Estimates, from a fitted model

# ML-estimated Debye θ [K]; ML-estimated volume per atom [Å³/atom]; ML-estimated shear modulus μ [GPa]; ML-estimated formation enthalpy [eV/atom]; ML-estimated incompressibility [GPa]
Ba₀.₈₅Rh₁.₂Ir₂.₈As₁₂ (Im3̄) is 320 19.0 74 -0.55 137
Nb2AlMo (Im-3m) is 366 16.7 78 -0.24 185
La₃Co₄Ni₂.₂₂Ge₁₀.₇₈ (Pm3̄n) is 353 17.0 60 -0.55 118
ZrIn₂TeSe₄ is 186 27 17 -0.88 30.8
CuSmBi is 230 24 40 -0.64 68
DyFe₂P₂ is 411 14.2 80 -0.97 108
CuSb₂Ge is 231 26 23 0.01 60
B₁₂Si₂Zn is 982 9.4 130 -0.04 159
Ba₃TbFe₄F₂₁ is 307 14.0 25 -3.29 47.0
Pd₀.₁₂Rh₀.₈₈ is 449 13.9 130 0.00 254
EuCr₂P₂ is 324 17.2 46 -0.83 73
NiSb1.85Sn0.15 is 271 20 46 -0.22 98
GeLaLiS₄ is 275 22 22 -1.48 42.2
RbNaO is 264 18.8 16 -1.31 35.5
Ti₅Si₂.₇Ga₀.₃ is 557 15.6 90 -0.75 137
Pd₃Pb₁₄ is 130 27 14 -0.12 50.1